compound	space group	case	functional	E_vac − E_VBM [eV]
K2PtF6(111) slab	Fm-3m	from the bulk band edges	ML-hybrid DFT (HSE06)	8.36